Learned estimates of DFT results for known or invented materials

We ran ML-DFT-r2SCAN on CuSi2 in Fddd and found that its resistivity at 300 K is 10 μΩ cm.
We ran ML-r²SCAN+rVV10 with HSE06 band edges on the tetragonal AgAlS2 (101)/tetragonal AgAlSe2 (110) interface and found that its valence offset (film less substrate) is -0.3 eV.
We ran ML-DFT-HSE06 on Na6CuF8 in I4/mmm, tetragonal and found that its estimated band gap is 4.3 eV.
We ran ML-HSE06 with spin–orbit coupling on the ZnxCd1−xS (x = 0.25)–Hg0.3125Zn0.6875S0.875Se0.125 heterointerface, (001) orientation, at the in-plane lattice constant of GaAs (remark: this method failed a lab check) and found that its hole barrier from the first layer into the second is -0.4 eV.
When the Hg0.4375Zn0.25Cd0.3125Te–Cd0.75Mg0.25Se0.0625S0.9375 heterointerface, (001) orientation, at the in-plane lattice constant of Hg0.6875Zn0.3125Te is calculated with ML-HSE06 with spin–orbit coupling (remark: this method failed a lab check), the electron barrier from the first layer into the second is 0.1 eV.
When the (11-1) surface of Cu2YSbO6 in C2/c (from the bulk band edges) is calculated with ML-DFT-r2SCAN, the ionization potential is 6.0 eV.
When the (0001) surface of Pb9As4S15 in R3m is calculated with ML-r²SCAN+rVV10, the ionization potential is 5.7 eV.
When Ba6H14O9 in C2/c, monoclinic is calculated with ML-r²SCAN+rVV10, the electron effective mass is 1.3 m_e.
We ran ML-r²SCAN+rVV10 on a PbGa2Te2Se2(023) slab in Cccm, orthorhombic and found that its surface energy is 0.3 J/m2.
We ran ML-r²SCAN on a learned potential's paths on Ge_i migration in AlGe4 in R-3m, rhombohedral (path: the easiest) and found that its migration barrier is 0.2 eV.
When Ca2CuO3 in Cmc21, orthorhombic is calculated with ML-DFT-r2SCAN (remark: without LO-TO splitting), the highest zone-center phonon is 581 cm-1.
When CaCeMgO4 in Cmme, orthorhombic is calculated with ML-r²SCAN+rVV10, the shear modulus is 68 GPa.
When Hf2CBi in P63/mmc, hexagonal is calculated with ML-DFT-r2SCAN, the resistivity at 300 K is 21 μΩ cm.
When a-Al0.72Ba0.17Y0.11O0.566N0.566 is calculated with ML-r²SCAN+rVV10 (remark: a learned potential made the glass), the Young's modulus is 123 GPa.
We ran ML-HSE06 with spin–orbit coupling on the InAs–GaAs heterointerface, (001) orientation, at the in-plane lattice constant of In0.25Al0.75Sb (remark: this method failed a lab check) and found that its hole barrier from the first layer into the second is -0.3 eV.
When Si (110) with a Hf5Ga3 overlayer, with P segregated at the interface is calculated with ML-DFT-r2SCAN, the interface energy is -0.1 J/m².
When amorphous Ti83Nb17 oxide is calculated with ML-r²SCAN with HSE06's shift (remark: a learned potential made the glass; this method failed a lab check), the estimated Tauc gap is 4.0 eV.
When Ga (010) on top of LiTaO3 (11−20) is calculated with ML-r²SCAN+rVV10 with HSE06 band edges, the electron barrier is 1.0 eV.
When CaPt2Co3 in P6/mmm is calculated with ML-DFT-r2SCAN, the resistivity at 300 K is 14 μΩ cm.
We ran ML-DFT-r2SCAN on Ga2AsSb (001) with a Sr overlayer and found that its interface energy is -2.8 J/m².
We ran ML-r²SCAN with HSE06's shift on amorphous Ta58Ni20Nb15Ga7 oxide (remark: a learned potential made the glass; this method failed a lab check) and found that its estimated Tauc gap is 4.4 eV.
We ran ML-DFT-r2SCAN on Cs2CdO2 in I4/mmm, tetragonal and found that its shear modulus is 9 GPa.
When the Sr0.5Pb0.5Zr0.75Ti0.25O3–BaxPb1−xHfO3 (x = 0.5) heterointerface, (001) orientation, at the in-plane lattice constant of LaGa0.25In0.75O3 is calculated with an ML model of a dielectric-dependent hybrid with spin–orbit coupling (remark: this method failed a lab check), the electron barrier from the first layer into the second is 0.3 eV.
When a vacant tantalum site (Va_Ta) in LiTaO2 in P63/mmc, hexagonal is calculated with ML-DFT-HSE06 (remark: further charges may be stable), the transition level above valence band (0/-1) is 0.7 eV.